These calculated values have been blurred a little, so none is exact

According to approximate DFT-HSE06, interstitial platinum (Pt(i)) diffusion in Al2O3 (R-3c) (corundum, 2+ charge state, unpaired electrons: 2) (remark: If the spin changes on the way, to 0 unpaired electrons, the barrier in r2SCAN could be as low as 1.50 eV; If the spin changes on the way, to 0 unpaired electrons, the barrier in HSE06 could be as low as 1.47 eV) has a 3D migration barrier of 2.26 eV.